ML-r²SCAN+rVV10 with HSE06 band edges gives the single-layer WSi2N4/HfSiS interface (remark: this method failed a lab check) an n-type SBH of 1.84 eV. ML-r2SCAN predicts that δ-SrSiO3(2-10) surface has an ionization energy of 5.84 eV. ML-r²SCAN+rVV10 with HSE06 band edges gives Fm-3m Li2Te(111) on F-43m SiGe(110) a valence band offset ΔEv (positive if lower in the substrate) of -0.79 eV. ML-HSE06 predicts that La incorporated on the Hg sublattice in ordered Mg0.5Hg0.5Te (I-42d, No. 122) (remark: further charges may be stable) has an E(1+/0) - E_VBM of 1.62 eV.